Estimates for ideal, clean interfaces

Ag2GeS3 (100) with an YH2 (111) overlayer was studied in estimated r2SCAN+rVV10 (remark: this method failed a lab check: work of separation), where its W_sep equals 1.4 J/m2. Within estimated r2SCAN+rVV10, Mg2GeO4 (110) with a GaSb (110) overlayer is found to have a W_sep of 1.59 J/m2. Within estimated r2SCAN+rVV10, BaNiO3 (11-20) with an Ir (111) overlayer (remark: this method failed a lab check: work of separation) is found to have a W_sep of 1.86 J/m2. Within estimated r2SCAN+rVV10, Zr5Te4 (110) with a Tc (10-11) overlayer is found to have a W_sep of 2.28 J/m2. Within estimated r2SCAN+rVV10, DyH2 (111) with a RuAl (110) overlayer is found to have a W_sep of 2.55 J/m2. LaSb (100) with a Dy (0001) overlayer was studied in estimated r2SCAN+rVV10, where its W_sep equals 1.61 J/m2. P63/mmc Cr2AlC(0001) on R-3m RbTmO2(0001) was studied in estimated r2SCAN+rVV10 (remark: this method failed a lab check: work of separation), where its W_sep equals 0.5 J/m2. Within estimated r2SCAN+rVV10, HfTe2 (0001) with an YZn (100) overlayer is found to have a W_sep of 1.68 J/m2. Within estimated r2SCAN+rVV10, CaTi2O4 (010) with a Nb3S4 (10-10) overlayer is found to have a W_sep of 1.7 J/m2. Within estimated r2SCAN+rVV10, Ag (111) with a ZrW2 (110) overlayer is found to have a W_sep of 3.01 J/m2. GaAs (110) with a Ru5Si3 (110) overlayer was studied in estimated r2SCAN+rVV10 (remark: this method failed a lab check: work of separation), where its W_sep equals 2.52 J/m2. PdHg (101) with a Co2Si (001) overlayer was studied in estimated r2SCAN+rVV10, where its W_sep equals 2.78 J/m2. ScF3 (110) with a cubic GeTe (110) overlayer was studied in estimated r2SCAN+rVV10, where its W_sep equals 0.43 J/m2. Within estimated r2SCAN+rVV10, Fd-3m YRh2(110) on P43212 ZnP2(001) (remark: this method failed a lab check: work of separation) is found to have a W_sep of 2.35 J/m2. Fm-3m Th(111) on P6/mmm TaB2(0001) was studied in estimated r2SCAN+rVV10, where its W_sep equals 4.09 J/m2. PbS (110) with a PtAs2 (110) overlayer was studied in estimated r2SCAN+rVV10, where its W_sep equals 0.95 J/m2.